Surrogate-model predictions for known or invented materials (not calculations).

At the ML-r2SCAN level, monoclinic Sc6P2Te3Se in #12 shows a real part ε1 of the complex permittivity for 633 nm light of 5. At the ML-r2SCAN level, tetragonal Ga3InRh4Ba2 in #115 shows a real part ε1 of the complex permittivity for 633 nm light of -5. At the ML-r2SCAN level, ScTi7NbPd in Cm shows a real part ε1 of the complex permittivity for 633 nm light of -3. According to ML-r2SCAN, ScMg3Pt4 in Pmmm has a real part ε1 of the complex permittivity for 633 nm light of -11. At the ML-r2SCAN level, orthorhombic Bi2SnAg3 in #36 shows a real part ε1 of the complex permittivity for 633 nm light of -14. At the ML-r2SCAN level, Ti2In3Ge in P63/mmc shows a real part ε1 of the complex permittivity for 633 nm light of 2. At the ML-r2SCAN level, Y3Zn in Immm shows a real part ε1 of the complex permittivity for 633 nm light of 1. According to ML-r2SCAN, monoclinic Ir7Dy3Si4 in #12 has a real part ε1 of the complex permittivity for 633 nm light of 7. According to ML-r2SCAN, orthorhombic Bi2Cu8Te in #71 has a real part ε1 of the complex permittivity for 633 nm light of -2. At the ML-r2SCAN level, cubic WTiSr2O6 in #225 shows a real part ε1 of the complex permittivity for 633 nm light of 0. At the ML-r2SCAN level, cubic Cu63Os in #225 shows a real part ε1 of the complex permittivity for 633 nm light of -13. According to ML-r2SCAN, hexagonal PdV6Si2 in #189 has a real part ε1 of the complex permittivity for 633 nm light of 0. According to ML-r2SCAN, orthorhombic PtNiLa2Ge4 in #69 has a real part ε1 of the complex permittivity for 633 nm light of 4. At the ML-r2SCAN level, tetragonal MnZrHf2 in #123 shows a real part ε1 of the complex permittivity for 633 nm light of -5. According to ML-r2SCAN, Y2FeAlC in P4/mmm has a real part ε1 of the complex permittivity for 633 nm light of 5. At the ML-r2SCAN level, Ag7Mg2Al3 in P2/m shows a real part ε1 of the complex permittivity for 633 nm light of -15.